Estimates for ideal, clean interfaces

Crystal & Functional & Remark & Work of separation [J/m²] \\
\hline
Tc (10-11) grown on SrSn (111) & estimated r2SCAN+rVV10 & - & 2.61 \\
Pm-3m Fe4N(110) on Fm-3m Co(100) & estimated r2SCAN+rVV10 & - & 4.68 \\
Cu3Al (021) grown on Re (10-11) & estimated r2SCAN+rVV10 & - & 4.29 \\
Zr9S2 (001) grown on NbAs (001) & estimated r2SCAN+rVV10 & - & 4.26 \\
P63/mmc Ti3Al(10-10) on R3m ZrCl2(0001) & estimated r2SCAN+rVV10 & this method failed a lab check: work of separation & 0.45 \\
MgWO4 (010) (wolframite structure)/Rh (001) interface & estimated r2SCAN+rVV10 & this method failed a lab check: a work of adhesion's change between two substrates & 0.98 \\
Cr3Si (110) grown on ZrGe2 (010) & estimated r2SCAN+rVV10 & - & 4.43 \\
MgTe (11-20) grown on CuCl (110) & estimated r2SCAN+rVV10 & - & 0.41 \\
CeO2 (110) (fluorite structure)/CuZn (110) interface & estimated r2SCAN+rVV10 & this method failed a lab check: a work of adhesion's change between two substrates & 1.43 \\
I4/mcm W2B(001) on Pm-3m PaIr3(100) & estimated r2SCAN+rVV10 & - & 6.82 \\
Li3PO4 (110) (lithiophosphate structure)/Tl (0001) interface & estimated r2SCAN+rVV10 & this method failed a lab check: a work of adhesion's change between two substrates & 0.34 \\
Ti3Al (10-10) grown on CuAlTe2 (110) & estimated r2SCAN+rVV10 & this method failed a lab check: work of separation & 2.17 \\